Approximate values from a learned model

ML-HSE06 + spin-orbit coupling run on In0.5625Ga0.4375Sb/In0.9375Al0.0625As0.4375Sb0.5625 on In0.125Al0.875Sb(001) (remark: this method failed a lab check) finished: electron barrier from the first layer into the second = -0.34 eV
ML-r2SCAN+rVV10 run on InSe(0001) [P63/mmc] on top of monoclinic La2Si2O7(001) (remark: this method failed a lab check) finished: work of separation = 0.30 J/m²
ML-r2SCAN+rVV10 run on KV5S8 in Cm, neutral S vacancy, S-rich finished: formation energy = 2.92 eV
ML-DFT (r2SCAN) run on monoclinic ordered Ta1.25Nb0.75As in Pm, monoclinic, neutral As vacancy, As-rich conditions finished: formation energy = 3.37 eV